Estimates for ideal, clean interfaces

Q: What does ML-estimated r²SCAN+rVV10 give for InP(110) with a Ge(100) overlayer?
A: The W_sep is 1.28 J m-2.

Task: estimate the ML-estimated r²SCAN+rVV10 result for RuSe₂(100) with a LiGa(100) overlayer (remark: this method failed a lab check: work of separation).
Answer: W_sep 1.75 J m-2